ML-r²SCAN predicts that Zn3Rb2S4 (Ibam) (T/K = 300) has a lattice thermal conductivity in 100 nm grains of 1.09 W/(m K).
ML-r²SCAN predicts that Mo5CoRu4 (P4/mmm) has a Poisson ratio of 0.324.